Machine-learning estimates, not calculations

compound; symmetry; system; functional; remark; result
polar orthorhombic HfO2; Pca2_1, orthorhombic; Li–Al defect pair (Li_Hf–Al_Hf); estimated HSE06; shallow levels aren't counted; transition level ε(2-/4-) measured from the VBM 2.14 eV
alpha-quartz SiO2; P3_221, trigonal; Sr–C defect pair (Sr_Si–C_Si); estimated HSE06; shallow levels aren't counted; transition level ε(-/2-) measured from the VBM 3.57 eV
4H-SiC; P63mc; interstitial Cu next to interstitial F; ML-estimated HSE06; shallow levels aren't counted; transition level ε(0/2-) measured from the VBM 3.13 eV
theta-Al2O3; C2/m; Zr on Al's site next to interstitial Fe; ML-HSE06; shallow levels aren't counted; transition level ε(4+/3+) measured from the VBM 0.28 eV